P63/m Ti3Se4(10-10) on F-43m InP(110)
functional: ML-r2SCAN+rVV10
interface dipole: -0.89 eV

Sr4Al6CrO16 [I-43m, No. 217]
functional: ML-DD-r2SCANH with spin-orbit coupling
excess of the least direct gap over the band gap by DD-r2SCANH: 0.000 eV

Fe2ZnPdO6 [R3, No. 146]
functional: ML-r2SCAN
electron Frohlich coupling: 1.35

BaZnAsF [P4/nmm, No. 129], Si dopant on a Zn site (Si_Zn), optimal growth conditions for forming the defect
functional: ML-r2SCAN with HSE06 band edges
remark: further charges may be stable
formation energy with Fermi level at valence band top (charge 0): 1.55 eV